These calculated values have been blurred a little, so none is exact.

Modelling diffusion of the Cl(O)-V(O) complex in Ga2O3 (C2/m, No. 12, β-phase, q = +1) with approximate r2SCAN, one finds that the activation barrier for 3D migration (upper bound) is about 4.02 eV.
In approximate r2SCAN, the charge-state transition level (+4/+3) referenced to the VBM associated with V(O)–V(O) in cubic Y2O3 (Ia-3, No. 206) is 1.76 eV.
Q: What is the approximate HSE06 metastable charge-state transition level (0/−1) under the CBM for N(O)–Y(Zr) in ordered Hf0.5Zr0.5O2 (Pc, No. 7, chemically ordered alloy)? A: about 4.01 eV.
Modelling a vertical WSSe/WSe2 heterostructure of monolayers with approximate r2SCAN+rVV10 with HSE06 band edges, one finds that the barrier height for electrons going from WSe2 to WSSe is 0.43 eV.
Q: What is the approximate HSE06 pair binding energy for neutral pair from neutral constituents (positive means attraction) for B(Be)–H(i) in wurtzite BeO? A: about 4.85 eV.
Note that the approximate r2SCAN interface segregation energy with respect to a bulk-like site in Si0.5Ge0.5 for B substituting for Ge or Si at the Si0.5Ge0.5/Si(111) heterointerface (0.65×10¹⁴ atoms/cm²) (remark: the alloy is an ordered stand-in) is about 0.1 eV.
System: Be(Si)–Mg(Si) in 4H-SiC (remark: Be_Si–Mg_Si(-4) may not be converged); functional: approximate HSE06; pair binding energy for n-type limit, EF = Ec (positive means attraction): about -1.5 eV.
The entry for Al(Si)–B(Si) in alpha-quartz SiO2 records the approximate PBE0 pair binding energy for Al(Si)^-1 + B(Si)^0 → (Al(Si)-B(Si))^-1 (positive means attraction) as 0.25 eV.
This section concerns Cr migration by the vacancy mechanism in Pt (Fm-3m, fcc, on Pt's site, paired with a vacancy of Pt) (remark: In r2SCAN the guest polarises the host, so that the supercell has 14 Bohr magnetons at the lowest form, and 8 at the saddle), whose highest transition state energy for dopant hopping in approximate r2SCAN is 1.2 eV.
As for a vertical SnS2/HfNBr heterostructure of monolayers (remark: this method failed a lab check: barrier for holes), the barrier height for holes going from HfNBr to SnS2 with approximate r2SCAN+rVV10 with HSE06 band edges comes out at 0.6 eV.
For a vertical SnO/WSTe heterostructure of monolayers, the barrier height for electrons going from WSTe to SnO at the approximate r2SCAN+rVV10 with HSE06 band edges level of theory is about 1.1 eV.
The approximate HSE06 data give the pair binding energy for neutral pair from neutral constituents (positive means attraction) for Zr(Al)–V(N) in wurtzite AlN as 2.67 eV.
Using approximate r2SCAN, we find that the segregation free energy at grain boundaries (ΔF_seg) for Na dissolved in Ta at 500 K is -1.1 eV.
The interface segregation energy with respect to a bulk-like site in InP for F as an interstitial at the interface of In0.5Al0.5As on InP(001) (1.43×10¹⁴ per cm²), according to approximate HSE06, is about -0.68 eV.
What does approximate HSE06 give for the charge-state transition level (−2/−3) under the CBM of Be(Ga)–V(In) in CuAu-type In0.5Ga0.5As (chemically ordered alloy) (remark: Be_Ga–v_In(-3) can rearrange into a lower defect; Be_Ga–v_In can rearrange into a lower defect; at or just beyond a band edge in HSE06)? 0.0 eV.
Next is N(C)–O(C) in C (Fd-3m, No. 227), where approximate r2SCAN puts the pair binding energy for N(C)^+1 + O(C)^0 → (N(C)-O(C))^+1 (positive means attraction) at 2.7 eV.
The metastable charge-state transition level (+2/+1) under the CBM that approximate HSE06 assigns to P(Si)–P(Si) in α-quartz SiO2 is 3.29 eV.
